Estimated by a model fitted to DFT

ML-estimated HSE06 gives a complex of one Hf atom in an interstitial position and Fe substituting for Hf at nearest-neighbour separation in monoclinic HfO2 (remark: shallow levels aren't counted) a -1/-2 level, VBM-referenced of 5.21 eV.
ML-predicted HSE06 predicts that the Ag_Zr-In_Hf pair in HfZrO4 (Pc) (an ordered alloy) (remark: shallow levels aren't counted) has a transition level above valence band (-1/-2) of 1.17 eV.
ML-predicted HSE06 predicts that Sc substituting for Ga next to C on the O sublattice in monoclinic Ga2O3 (remark: shallow levels aren't counted) has a thermodynamic +3/+2 level above the valence band of 2.23 eV.
ML-HSE06 predicts that one Al atom in place of a host O atom paired with the Mn_Al substitutional defect at nearest-neighbour distance in α-Al2O3 (remark: shallow levels aren't counted) has a location of ε(+4/+3) above the valence band edge of 2.42 eV.
ML-HSE06 predicts that the Fe_i defect in the first coordination shell of the Be_Al substitutional defect in wurtzite AlN (P63mc) (remark: shallow levels aren't counted) has a +2/+1 ionization level above the VBM of 0.66 eV.
ML-estimated HSE06 predicts that interstitial K in the first coordination shell of the O_i defect in α-quartz SiO2 (remark: shallow levels aren't counted) has a ε(+2/+1) above the valence band maximum of 0 eV.